Neural-network predictions for possibly hypothetical materials:

formula  symmetry  system  functional  migration barrier [eV]
KPtAsS2  P21  S migration by the interstitial mechanism, path: the easiest  ML-r²SCAN+rVV10 on a learned potential's paths  0.66
Sb3Te6Y  R-3m  vacancy-mediated Te self-diffusion, ion charge: -2, path: the easiest  ML-r²SCAN+rVV10 on a learned potential's paths  1.30
Heusler AlNbNi2  -  Ni_{i} diffusion, path: the easiest  ML-r²SCAN on a learned potential's paths  0.23
LiN3V2  Cmcm  vacancy-mediated N self-diffusion, path: the easiest  ML-r²SCAN on a learned potential's paths  1.32
hexagonal perovskite Ba5Nb4O15  -  vacancy-mediated Ba self-diffusion, ion charge: 2, path: the easiest  ML-r²SCAN on a learned potential's paths  1.05
AuBiO3  Pbcm  vacancy-mediated Bi self-diffusion, ion charge: 3, path: the easiest  ML-r²SCAN on a learned potential's paths  2.30
InLaSr2  P4mm  vacancy-mediated Sr self-diffusion, path: the easiest  ML-r²SCAN on a learned potential's paths  0.43
La2Zr2O7  Fdd2  La migration by the vacancy mechanism, charge: 2, path: the easiest  ML-HSE06 on a learned potential's paths  2.44
AlO6Sr2Ta  P-1  vacancy-mediated Sr self-diffusion, ion charge: 2, path: the easiest  ML-HSE06 on a learned potential's paths  3.69
Ge7P12Ra  R-3  Ge_{i} diffusion, ion charge: 3, path: the easiest  ML-r²SCAN+rVV10 on a learned potential's paths  0.69
BaTa2O6  Pnma  Ba migration by the vacancy mechanism, charge: 2, path: the easiest  ML-r²SCAN on a learned potential's paths  3.12
Au3Sn  Cmcm  vacancy-mediated Au self-diffusion, path: the easiest  ML-r²SCAN on a learned potential's paths  0.29
BaO5Sn2  R-3m  Sn_{i} diffusion, ion charge: 2, path: the easiest  ML-r²SCAN on a learned potential's paths  1.10
Sr2AlNbO6  Fm-3m  Sr migration by the vacancy mechanism, charge: 2, path: the easiest  ML-HSE06 on a learned potential's paths  4.28
Ca2Pd2Y  P4/mbm  vacancy-mediated Pd self-diffusion, path: the easiest  ML-r²SCAN on a learned potential's paths  1.14
CsLaTe2  P63/mmc  Cs_{i} diffusion, ion charge: 1, path: the easiest  ML-r²SCAN+rVV10 on a learned potential's paths  0.24
ordered Cd0.25Zn0.75O  Pbcn  vacancy-mediated Zn self-diffusion, ion charge: 2, path: the easiest  ML-r²SCAN+rVV10 on a learned potential's paths  0.95
Al3Cu7Ge3Ir9  P63/mmc  Ir migration by the vacancy mechanism, path: the easiest  ML-r²SCAN on a learned potential's paths  2.08
AlInO3  R32  vacancy-mediated O self-diffusion, ion charge: -2, path: the easiest  ML-r²SCAN on a learned potential's paths  1.27
Nb2O10Pb2S  Pbca  vacancy-mediated Pb self-diffusion, ion charge: 2, path: the easiest  ML-r²SCAN on a learned potential's paths  1.69
AlCsSSe  P21/c  Al_{i} diffusion, ion charge: 1, path: the easiest  ML-HSE06 on a learned potential's paths  0.47
CaGe4Mg3O4Se8  I-4m2  vacancy-mediated Ca self-diffusion, ion charge: 2, path: the easiest  ML-HSE06 on a learned potential's paths  1.53
GeS4Sb2  R-3m  vacancy-mediated S self-diffusion, ion charge: -2, path: the easiest  ML-HSE06 on a learned potential's paths  0.66
CaGe3Se4  R3m  Se migration by the interstitial mechanism, path: the easiest  ML-HSE06 on a learned potential's paths  0.35
BrFeS2  I-42d  Fe_{i} diffusion, ion charge: 1, path: the easiest  ML-HSE06 on a learned potential's paths  0.82
CrScO3  C2/c  O migration by the vacancy mechanism, charge: -2, path: the easiest  ML-HSE06 on a learned potential's paths  0.86
Mo7NiRh7Sr  P2  vacancy-mediated Rh self-diffusion, path: the easiest  ML-r²SCAN on a learned potential's paths  1.81
Sn2OS  I-42d  O migration by the interstitial mechanism, path: the easiest  ML-r²SCAN on a learned potential's paths  0.60
CuLiO2Sr  C2/c  vacancy-mediated O self-diffusion, ion charge: -2, path: the easiest  ML-r²SCAN on a learned potential's paths  0.93
copper(I) nitride  Pm-3m  Cu_{i} diffusion, ion charge: 1, path: the easiest  ML-r²SCAN on a learned potential's paths  0.74
magnesium indium selenide  I-4  vacancy-mediated Mg self-diffusion, ion charge: 2, path: the easiest  ML-r²SCAN+rVV10 on a learned potential's paths  1.18
calcium orthogermanate  Pnma  Ca_{i} diffusion, ion charge: 2, path: the easiest  ML-HSE06 on a learned potential's paths  0.53